# Learned estimates of DFT results for known or invented materials (not calculations)

Q: What does ML-r2SCAN give for the Si₃Ir–amorphous Al₂O₃ interface (remark: a learned potential made the glass; this method failed a lab check)?
A: The effective gate work function φ_m,eff is 4.05 eV.